Estimated by a model fitted to DFT

## Cs2PtC2 (10-10) (P-3m1) on top of Sm2O2S (01-11) (P-3m1)
ML-r²SCAN+rVV10 results
work of separation per unit area: 0.22 J/m^2

## Fm-3m TaC(100) on P63/mmc RhTe(10-11)
ML-r²SCAN+rVV10 results
work of separation per unit area: 1.73 J/m^2

## TaNi3 (100) (Pmmn) on top of YbIn (100) (Pm-3m)
ML-r²SCAN+rVV10 results
work of separation per unit area: 2.96 J/m^2

## NiB (010) (Cmcm) on top of PdCu3 (100) (Pm-3m)
ML-r²SCAN+rVV10 results
work of separation per unit area: 3.15 J/m^2

## CaBr2 (110) (Pnnm) on top of Nd2O2S (0001) (P-3m1)
ML-r²SCAN+rVV10 results
work of separation per unit area: 0.36 J/m^2

## Ta2Ni (211) (I4/mcm) on top of Al (111) (Fm-3m)
ML-r²SCAN+rVV10 results
work of separation per unit area: 4.15 J/m^2

## P21/m Ir4Si5(001) on P-3m1 Ag2F(01-11)
ML-r²SCAN+rVV10 results
work of separation per unit area: 2.42 J/m^2

## I4/mmm Gd2BiO2(101) on I4/mmm NbGa3(101)
ML-r²SCAN+rVV10 results
work of separation per unit area: 1.69 J/m^2

## InN (10-10) (P63mc) on top of Nd2O2Se (0001) (P-3m1)
ML-r²SCAN+rVV10 results
work of separation per unit area: 1.28 J/m^2

## Sb2Te (0001) (P-3m1) on top of Ti (0001) (P63/mmc)
ML-r²SCAN+rVV10 results
work of separation per unit area: 1.97 J/m^2

## LaGa2 (10-11) (P6/mmm) on top of HoHg (110) (Pm-3m)
ML-r²SCAN+rVV10 results
work of separation per unit area: 1.97 J/m^2

## HgIn (01-12) (R-3m) on top of MoP2 (010) (Cmc21)
ML-r²SCAN+rVV10 results
work of separation per unit area: 1.35 J/m^2